Estimates, from a fitted model

compound | ML-estimated linear thermal expansion coefficient [10⁻⁶/K]
Ba3Al2Si3S12 (space group Ia-3d) = 12.1
Ga4Pb3O12 = 6.9
Fe0.32Co0.68 = 9.3
CsFe3F10 = 16.2
NaGd(WO4)2 = 11.8
SnH16Se3N6.3C0.7 = 27.1